Machine-learning estimates, not calculations

VN(100)/SrTl(100) by surrogate r²SCAN+rVV10 -> interfacial work of separation 1.36 J m-2
Ti₉Se₂(010)/Rb₂PtCl₆(110) by surrogate r²SCAN+rVV10 (remark: this method failed a lab check: work of separation) -> interfacial work of separation 1.31 J m-2
K₃Sb(0001)/KAuO₂(001) by surrogate r²SCAN+rVV10 -> interfacial work of separation 0.61 J m-2
In(101)/RbDyO₂(10-14) by surrogate r²SCAN+rVV10 (remark: this method failed a lab check: work of separation) -> interfacial work of separation 0.67 J m-2